P-3m1 Ag2F(10-10) on F-43m InSb(110) was studied in ML-r²SCAN+rVV10 with HSE06 band edges (remark: this method failed a lab check), where its Schottky barrier height for electrons equals -0.02 eV. Within ML-r²SCAN+rVV10 with HSE06 band edges, Ca₄P₂O (001) [I4/mmm] with a RuAl (110) [Pm3̄m] overlayer (remark: this method failed a lab check) is found to have a Schottky barrier height for electrons of 0.36 eV. I4/mcm Ir3Si(101) on R-3 BiI3(0001) was studied in ML-r²SCAN+rVV10 with HSE06 band edges (remark: this method failed a lab check), where its Schottky barrier height for electrons equals 0.15 eV. Within ML-r²SCAN+rVV10 with HSE06 band edges, OsP₂ (010) [Pnnm] with an YP (100) [Fm3̄m] overlayer, lattice match 2 (remark: this method failed a lab check) is found to have a Schottky barrier height for electrons of 0.19 eV. ZnTe (110) [F4̄3m] with a Ru₂Si (001) [Pnma] overlayer was studied in ML-r²SCAN+rVV10 with HSE06 band edges (remark: this method failed a lab check), where its Schottky barrier height for electrons equals 1.01 eV. Pnma PtSi(101) on F-43m CdSe(110) was studied in ML-r²SCAN+rVV10 with HSE06 band edges (remark: this method failed a lab check), where its Schottky barrier height for electrons equals 0.05 eV. Within ML-r²SCAN+rVV10 with HSE06 band edges, P-6m2 ZrTe(10-10) on Pnma GeS(100) (remark: this method failed a lab check) is found to have a Schottky barrier height for electrons of 1.26 eV. Within ML-r²SCAN+rVV10 with HSE06 band edges, P-6m2 NbN(10-12) on Pnma Sr3SiO(100) (remark: this method failed a lab check) is found to have a Schottky barrier height for electrons of 0.45 eV. Pm-3m TbZn(110) on F-43m GaN(110) was studied in ML-r²SCAN+rVV10 with HSE06 band edges (remark: this method failed a lab check; 4f levels left out), where its Schottky barrier height for electrons equals 0.85 eV. Within ML-r²SCAN+rVV10 with HSE06 band edges, I4/m Zr5Te4(100) on I-42d ZnSiAs2(100) (remark: this method failed a lab check) is found to have a Schottky barrier height for electrons of 0.99 eV. Within ML-r²SCAN+rVV10 with HSE06 band edges, BeSe (110) [F4̄3m] with a Nb₃Te (100) [Pm3̄n] overlayer (remark: this method failed a lab check) is found to have a Schottky barrier height for electrons of 1.38 eV. Al₂Ge₂O₇ (110) [C2/m] with a TaTe₂ (201̄) [C2/m] overlayer was studied in ML-r²SCAN+rVV10 with HSE06 band edges (remark: this method failed a lab check), where its Schottky barrier height for electrons equals 1.80 eV. Within ML-r²SCAN+rVV10 with HSE06 band edges, Pnma PtSi(100) on Cm AlGa3N4(010) [wurtzite (11-20)] (remark: this method failed a lab check) is found to have a Schottky barrier height for electrons of 1.49 eV. Within ML-r²SCAN+rVV10 with HSE06 band edges, Li₃Sb (110) [Fm3̄m] with a Zr₃O (0001) [R3̄c] overlayer, lattice match 2 (remark: this method failed a lab check) is found to have a Schottky barrier height for electrons of 0.16 eV. GeO₂ (101̄0) [P3₁21] with a PdSb₂ (110) [Pa3̄] overlayer was studied in ML-r²SCAN+rVV10 with HSE06 band edges (remark: this method failed a lab check), where its Schottky barrier height for electrons equals 1.88 eV. Within ML-r²SCAN+rVV10 with HSE06 band edges, ThCl₄ (001) [I4₁/amd] with a Ti₅Si₄ (001) [P4₁2₁2] overlayer (remark: this method failed a lab check) is found to have a Schottky barrier height for electrons of 0.79 eV. Nd₂S₃ (101) [Pnma] with an YSi₂ (103) [I4₁/amd] overlayer was studied in ML-r²SCAN+rVV10 with HSE06 band edges (remark: this method failed a lab check; 4f levels left out), where its Schottky barrier height for electrons equals 0.00 eV. Within ML-r²SCAN+rVV10 with HSE06 band edges, IrSb₃ (110) [Im3̄] with a Ni₃S₂ (011̄2) [R32] overlayer (remark: this method failed a lab check) is found to have a Schottky barrier height for electrons of 0.79 eV. AlP (110) [F4̄3m] with a HfSiS (001) [P4/nmm] overlayer was studied in ML-r²SCAN+rVV10 with HSE06 band edges (remark: this method failed a lab check), where its Schottky barrier height for electrons equals 0.83 eV. Within ML-r²SCAN+rVV10 with HSE06 band edges, BaAgP (101̄0) [P6₃/mmc] with a Ti₂AlN (0001) [P6₃/mmc] overlayer (remark: this method failed a lab check) is found to have a Schottky barrier height for electrons of 0.70 eV. CdS (100) [F4̄3m] with a BaAg₅ (112̄1) [P6/mmm] overlayer was studied in ML-r²SCAN+rVV10 with HSE06 band edges (remark: this method failed a lab check), where its Schottky barrier height for electrons equals 0.14 eV. Im-3m Nb(110) on Fd-3m ZnAl2O4(110), fit 4 was studied in ML-r²SCAN+rVV10 with HSE06 band edges (remark: this method failed a lab check), where its Schottky barrier height for electrons equals 2.13 eV. CuGaSe₂ (103) [I4̄2d] with a Hf₂Si (211) [I4/mcm] overlayer was studied in ML-r²SCAN+rVV10 with HSE06 band edges (remark: this method failed a lab check), where its Schottky barrier height for electrons equals 0.50 eV. BeTe (110) [F4̄3m] with a Nb (100) [Im3̄m] overlayer was studied in ML-r²SCAN+rVV10 with HSE06 band edges (remark: this method failed a lab check), where its Schottky barrier height for electrons equals 1.18 eV. Within ML-r²SCAN+rVV10 with HSE06 band edges, AlN (101̄0) [P6₃mc] with an InTe (111) [Fm3̄m] overlayer, lattice match 3 (remark: this method failed a lab check) is found to have a Schottky barrier height for electrons of 2.88 eV. Within ML-r²SCAN+rVV10 with HSE06 band edges, TlErS₂ (0001) [R3̄m] with a NiSi₂ (111) [Fm3̄m] overlayer (remark: this method failed a lab check; 4f levels left out) is found to have a Schottky barrier height for electrons of 1.64 eV. Within ML-r²SCAN+rVV10 with HSE06 band edges, Bi₂Te₃ (0001) [R3̄m] with an YSi₂ (001) [I4₁/amd] overlayer (remark: this method failed a lab check) is found to have a Schottky barrier height for electrons of -0.69 eV. KScS₂ (0001) [R3̄m] with a TiAl (110) [P4/mmm] overlayer was studied in ML-r²SCAN+rVV10 with HSE06 band edges (remark: this method failed a lab check), where its Schottky barrier height for electrons equals 2.65 eV. Within ML-r²SCAN+rVV10 with HSE06 band edges, HfS₂ (0001) [P3̄m1] with a PdCoO₂ (011̄2) [R3̄m] overlayer (remark: this method failed a lab check) is found to have a Schottky barrier height for electrons of 0.27 eV. P4/mcc NbTe4(100) on F-43m BAs(100) was studied in ML-r²SCAN+rVV10 with HSE06 band edges (remark: this method failed a lab check), where its Schottky barrier height for electrons equals 1.35 eV. PbS (100) [Fm3̄m] with a Cu₆Sn₅ (100) [C2/c] overlayer was studied in ML-r²SCAN+rVV10 with HSE06 band edges (remark: this method failed a lab check), where its Schottky barrier height for electrons equals -0.13 eV. Within ML-r²SCAN+rVV10 with HSE06 band edges, MgSe (100) [Fm3̄m] with a TiRu (100) [Pm3̄m] overlayer (remark: this method failed a lab check) is found to have a Schottky barrier height for electrons of 0.25 eV.